Formula & Space group & Case & Method & Remark & Result \\
\hline
AlRe on amorphous Al2O3 with 2 O/nm² between them & - & - & ML-DFT-r2SCAN & a learned potential made the glass; this method failed a lab check & EWF 4.06 eV \\
Pm$\bar{3}$m LaAlO$_3$(110)/F$\bar{4}$3m GaAs(100) heterojunction & - & - & ML-r2SCAN+rVV10 with HSE06 band edges & - & VBO (LaAlO$_3$ − GaAs) -3.62 eV \\
rhombohedral BaZr$_4$S$_8$ & R$\bar{3}$m & - & ML-r2SCAN+rVV10 & - & enthalpy of formation -1.96 eV per atom \\
monoclinic RbZr$_2$Sn$_2$BSe$_9$ & P2$_1$ & - & ML-r2SCAN+rVV10 & - & rigidity modulus 11.6 GPa \\
Gd2Mg2V2Fe2O13 & P4122 & - & ML-r2SCAN, with HSE06's ε∞ & - & static dielectric constant κ 18.9 \\
rhombohedral Hf$_4$Zr$_8$C$_3$N$_6$O$_3$ & R3 & - & ML-DFT-r2SCAN & - & predicted energy band gap 0.00 eV \\
P4/nmm CaHCl(001) with a P6$_3$/mmc Pm(0001) overlayer & - & - & ML-r2SCAN+rVV10 with HSE06 band edges & this method failed a lab check; 4f levels left out & Schottky barrier Φ$_n$ 0.67 eV \\
orthorhombic Be$_2$Si$_5$P$_8$ & Pmn2$_1$ & vacancy on the phosphorus sublattice & ML-DD-RSH-CAM & further charges may be stable & charge-state transition level (0/-1) referenced to the VBM 1.13 eV \\
monoclinic ScZn$_2$Ga & Cm & Ga/Zn site exchange, charge: 0 & ML-DFT-r2SCAN & - & formation energy of a close antisite pair 0.02 eV \\
monoclinic Ge$_3$O$_5$ & C2/m & (110)-oriented surface, from the bulk band edges & ML-r2SCAN+U & - & ionization potential (IP) 6.51 eV \\
amorphous Si–La–Zr–O (25.3 at.% Si, 8.3 at.% La, 1 at.% Zr and 65.3 at.% O) & - & - & ML-r2SCAN+rVV10 & a learned potential made the glass & Young's modulus (Y) 68 GPa \\
trigonal ZrMn$_7$Os$_4$ & P$\bar{3}$m1 & (10$\bar{1}$2)-oriented surface & ML-r2SCAN+rVV10 & - & γ$_{surf}$ 2.68 J/m^2 \\
tetragonal DyZnNi$_6$Sn$_2$C$_2$ & I4/mmm & - & ML-DFT-r2SCAN & - & bulk modulus B$_0$ 158 GPa \\
monoclinic Y$_2$MnTiO$_6$ & P2$_1$/c & - & ML-r2SCAN+U and HSE06 & - & optical dielectric constant 4.63 \\
Ba(110)/GaN(11$\bar{2}$0) interface & - & - & ML-r2SCAN+rVV10 with HSE06 band edges & - & Schottky barrier Φ$_n$ 0.92 eV \\
hexagonal Ni$_3$GaB & P6$_3$/mmc & Ga/Ni site exchange, charge: 0 & ML-DFT-r2SCAN & - & formation energy of a close antisite pair 1.80 eV \\
P4/mmm TiAlN$_2$(001) [rock salt (100)] on an I$\bar{4}$2m Cu$_2$ZnSiTe$_4$(001) substrate & - & - & ML-r2SCAN+rVV10 & this method failed a lab check & interfacial work of separation 1.28 J/m^2 \\
C28H22Cl2Pb4O8Cd2 & P-1 & - & ML-r2SCAN+rVV10 & - & electron effective mass 3.5 m_e \\
amorphous W–Si–O–N (24.8 at.% W, 2.8 at.% Si, 58 at.% O and 14.5 at.% N) & - & - & ML-r2SCAN+rVV10 & a learned potential made the glass & Young's modulus (Y) 63 GPa \\
trigonal Bi$_2$S & P$\bar{3}$m1 & - & ML-DFT (LDA) & - & bulk modulus B$_0$ 46.9 GPa \\
tetragonal Li$_2$Te$_2$Pd$_3$ & P$\bar{4}$2m & - & ML-r2SCAN+rVV10 & - & enthalpy of formation -0.56 eV per atom \\
amorphous FeZrMoB (atomic ratio Fe:Zr:Mo:B = 52:24:12:12) & - & - & ML-DFT-r2SCAN & a learned potential made the glass & formation energy E$_f$ 0.05 eV per atom \\
trigonal KGd(SeO$_4$)$_2$ & P$\bar{3}$m1 & - & ML-DFT-r2SCAN & - & bulk modulus B$_0$ 30.1 GPa \\
amorphous S94Sr3Ti3 oxide & - & - & an ML model of a learned potential & - & dens. 2.97 g/cm³ \\